Compound & Symmetry & Functional & Estimated bandgap [eV] \\
\hline
MnLa$_2$Ir$_4$As$_3$ & C2/m & ML-HSE06 & 0.00 \\
Sc6Ni16Sn6O35 & Fd-3m & ML-HSE06 with spin-orbit coupling & 0.82 \\
Be$_3$Mo$_2$N$_4$ & P$\bar{6}$m2 & ML-HSE06 & 0.38 \\
SrCaZn$_3$S$_9$ & P2$_1$/c & ML-HSE06 & 2.99 \\